formula	theory	band offset VBM(Si₃N₄) − VBM(GaSe) [eV]
P6₃/mmc GaSe (0001) covered by P6₃/m Si₃N₄ (0001)	ML-r²SCAN+rVV10 with HSE06 band edges	-0.06